Machine-learning estimates, not calculations

surrogate r²SCAN+rVV10 predicts that LaCu2 (0001) (P6/mmm)/ZnS (10-10) (P63mc) (remark: this method failed a lab check: work of separation) has a work of separation of 1.43 J/m². surrogate r²SCAN+rVV10 predicts that PrB6 (111) (Pm-3m)/YB2 (11-20) (P6/mmm) has a work of separation of 2.4 J/m². surrogate r²SCAN+rVV10 predicts that SrRuO3 (010) (Pnma)/NdB3O6 (10-1) (C2/c) (remark: this method failed a lab check: work of separation) has a work of separation of 1.32 J/m². surrogate r²SCAN+rVV10 predicts that Fe (110) (Im-3m)/WSi2 (110) (I4/mmm) has a work of separation of 4.74 J/m². surrogate r²SCAN+rVV10 predicts that BeO2H2 (001) (P212121)/MgH2 (100) (P42/mnm) has a work of separation of 1.09 J/m². surrogate r²SCAN+rVV10 gives Sr2Nb5O9 (001) (P4/mmm)/Ta2B (211) (I4/mcm) a work of separation of 2.28 J/m². surrogate r²SCAN+rVV10 gives Cu (100) (Fm-3m)/SrMnO3 (100) (Pm-3m) (remark: this method failed a lab check: work of separation) a work of separation of 2.14 J/m². surrogate r²SCAN+rVV10 predicts that Zn(0001) on LiTaO3(10−10) (lithium niobate structure) (remark: this method failed a lab check: a work of adhesion's change between two substrates) has a work of separation of 0.55 J/m².